Machine-learning estimates, not calculations

{"compound": "cubic Co (100)/tetragonal WB (112) junction", "method": "surrogate r2SCAN+rVV10", "work of interfacial separation [J/m^2]": 4.8}
{"compound": "tetragonal InBi (102)/orthorhombic SrZnO2 (100) junction", "method": "surrogate r2SCAN+rVV10", "remark": "this method failed a lab check: work of separation", "work of interfacial separation [J/m^2]": 0.8}
{"compound": "cubic Li (110)/orthorhombic TiGe2 (001) junction", "method": "surrogate r2SCAN+rVV10", "work of interfacial separation [J/m^2]": 1.7}
{"compound": "tetragonal Nb3Si2 (100)/cubic Th (110) junction", "method": "surrogate r2SCAN+rVV10", "work of interfacial separation [J/m^2]": 3.2}
{"compound": "orthorhombic Cr3C (010)/tetragonal CuGaSe2 (101) junction", "method": "surrogate r2SCAN+rVV10", "remark": "this method failed a lab check: work of separation", "work of interfacial separation [J/m^2]": 3}
{"compound": "hexagonal TiB2 (0001)/trigonal MgCl2 (0001) junction", "method": "surrogate r2SCAN+rVV10", "remark": "this method failed a lab check: work of separation", "work of interfacial separation [J/m^2]": 0.3}
{"compound": "tetragonal ZrO2 (100)/tetragonal Sr3SiO5 (100) junction", "method": "surrogate r2SCAN+rVV10", "work of interfacial separation [J/m^2]": 1.7}
{"compound": "orthorhombic YAlO3 (100)/orthorhombic YF3 (010) junction", "method": "surrogate r2SCAN+rVV10", "work of interfacial separation [J/m^2]": 1.5}
{"compound": "tetragonal NbAs (101)/cubic Cu (110) junction", "method": "surrogate r2SCAN+rVV10", "work of interfacial separation [J/m^2]": 2.6}
{"compound": "Pm-3m Ba3SnO(100) on Fd-3m C(100)", "method": "surrogate r2SCAN+rVV10", "remark": "this method failed a lab check: work of separation", "work of interfacial separation [J/m^2]": 2.6}
{"compound": "P63/mcm Y5Si3(0001) on P63/mmc Be(0001)", "method": "surrogate r2SCAN+rVV10", "work of interfacial separation [J/m^2]": 2.1}
{"compound": "tetragonal CoSn2 (110)/cubic SrTiO3 (100) junction", "method": "surrogate r2SCAN+rVV10", "remark": "this method failed a lab check: work of separation", "work of interfacial separation [J/m^2]": 0.8}